Pmn21 Cu2CdSiSe4(010) on F-43m CdTe(110) | ML-r²SCAN+rVV10 with HSE06 band edges | barrier height for holes going from Cu₂CdSiSe₄ to CdTe: -0.05 eV
Sc₃MnGa₃Si₂ in No. 189, pair of Ga_Si and Si_Ga antisite defects, charge: 0 | ML-r2SCAN | E_f (close antisite pair): 0.36 eV
MgMnSe4 in P21/c | ML-r2SCAN | effective mass of a hole (m*h): 0.88 m_e
1L SnSe₂ supported on MoSi₂(110) | ML-r²SCAN+rVV10 with HSE06 band edges (remark: this method failed a lab check) | n-type Schottky barrier height: 0.10 eV
Hf₇BePbO₁₇ in No. 20 | ML-r2SCAN (remark: without LO-TO splitting) | highest phonon wavenumber at q = 0 (without LO–TO splitting): 834 cm-1
Rh3Ge7 in Im-3m, (211) surface | an ML model of the study of adsorption in HSE06+D4 (starting from r²SCAN's structures) | fluorine adsorption energy E_ads at the HSE06-D4 level: -0.76 eV
amorphous Si₀.₅Sn₀.₅O₁.₇₁N₀.₁₉ in contact with Si | ML-r²SCAN with hybrid band edges (remark: a learned potential made the glass; this method failed a lab check) | barrier height for electrons going from Si to Si₀.₅Sn₀.₅O₁.₇₁N₀.₁₉: 0.22 eV
ordered In₀.₂₅Al₀.₇₅Te in No. 186 | ML-r²SCAN+rVV10, quasi-harmonic to first order | r²SCAN orientation-averaged coefficient of linear thermal expansion at 300 K: 8.7 ×10⁻⁶ K⁻¹
AcGeSbO₆ in No. 163, temperature: 300 | ML-r2SCAN | r2SCAN-BTE orientationally averaged lattice thermal conductivity at 300 K in the isotopically pure limit: 8.6 W/m-K
film of cubic RuSi(100) on TiO₂(112) [I4₁/amd] | ML-r²SCAN+rVV10 with HSE06 band edges | barrier height for holes going from RuSi to TiO₂: 3.03 eV
P63/mmc Tc(10-11) on F-43m InAs(110) | ML-r²SCAN+rVV10 with HSE06 band edges (remark: this method failed a lab check) | n-type Schottky barrier height: -0.54 eV
NaLiV₂O₆(010) slab in No. 15 | ML-r2SCAN | ionisation energy: 7.66 eV
Ca₇H₁₂Cl₂ in No. 14 | ML-r2SCAN (remark: without LO-TO splitting) | highest phonon wavenumber at q = 0 (without LO–TO splitting): 1215 cm-1
Y₅Al₂Bi₂ in No. 64 | ML-r²SCAN+rVV10 | heat of formation: -0.76 eV atom⁻¹
film of SiO₂(110) [I4̄2d] on trigonal Ge₂Sb₂Te₅(0001) | ML-r²SCAN+rVV10 with HSE06 band edges | barrier height for holes going from SiO₂ to Ge₂Sb₂Te₅: -4.24 eV
Bi₄CdTe₇ in No. 164 | ML-r2SCAN | estimated E_gap: 0.70 eV
KNa₇(Co₂O₄)₄ in No. 196 | ML-HSE06 | estimated E_gap: 3.12 eV
monoclinic CaGa₂O₄, N_O center, at the allowed chemical potentials that minimize its formation energy | ML-r²SCAN with HSE06 band edges (remark: further charges may be stable) | defect formation enthalpy with the Fermi energy at midgap: 2.34 eV
KNbO3/PbHfO3 on Sr0.5Pb0.5ZrO3(001) | an ML model of a dielectric-dependent hybrid + SOC (remark: this method failed a lab check) | barrier height for holes going from KNbO₃ to PbHfO₃: -0.43 eV
Nb₂Ge(112̄1) slab in No. 189 | ML-r2SCAN | E_surf: 1.97 J m⁻²
Ga₂ZnRhO₆ in No. 148, 300 K | ML-r²SCAN+U | isotopically pure κph: 6.9 W/m-K
non-crystalline Te-As-Ge-Ga (28 at.% As, 24 at.% Ge and 13 at.% Ga, balance Te) | ML-r²SCAN with HSE06's shift (remark: a learned potential made the glass; this method failed a lab check) | estimated Tauc gap: 0.62 eV
1L WSSe (S side down) supported on ZrC(100) | ML-r²SCAN+rVV10 | ideal work of separation (unrelaxed): 0.54 J m⁻²
Ca₇RuO₇ in No. 129 | ML-r2SCAN | estimated E_gap: 0.00 eV
film of cubic KBr(100) on cubic Si(110), fit 2 | ML-r²SCAN+rVV10 with HSE06 band edges | barrier height for holes going from KBr to Si: -2.58 eV
amorphous Si47C28Ba15Ge10 oxide | ML-r2SCAN (remark: a learned potential made the glass) | static relative permittivity εr: 6.04
Ni₃FCd₂ in No. 141 | ML-r²SCAN, quasi-harmonic to first order | r²SCAN orientation-averaged coefficient of linear thermal expansion at 300 K: 16.8 ×10⁻⁶ K⁻¹
MgV₂O₆ in No. 12, 300 K | ML-r2SCAN | isotopically pure κph: 5.2 W/m-K
SnWS2O10 in R3m, (01-18) surface | ML-r2SCAN | ionisation energy: 7.24 eV
Cd₂SnGeAs₄ in No. 82, V_As center | ML-HSE06 (remark: further charges may be stable) | E(0/1-) - E_VBM: 0.36 eV
amorphous Ta70Pb23Si7 oxide | ML-r2SCAN (remark: a learned potential made the glass) | static relative permittivity εr: 18.5
Bi2Tl4S9 in Cm, Ge on Tl's site, in the growth that favours it most | ML-r²SCAN with HSE06 band edges (remark: further charges may be stable) | defect formation enthalpy with the Fermi energy at midgap: 0.38 eV